Task: estimate the ML-r2SCAN+rVV10 result for Zr(0001) bonded to YAlO3(100) (remark: this method failed a lab check).
Answer: min(W_sep, 2γ_metal) 2.3 J/m2

Q: What does ML-DFT-r2SCAN give for SnNi2Ba (#166)?
A: The Poisson's ratio is 0.33.

Task: estimate the ML-DFT-r2SCAN result for Fr3YFe2O6 (P1).
Answer: band gap E_g neglecting spin-orbit coupling (r2SCAN) 2.5 eV

Task: estimate the ML-DFT-HSE06 result for PaO4La (#51).
Answer: estimated direct band gap 4.6 eV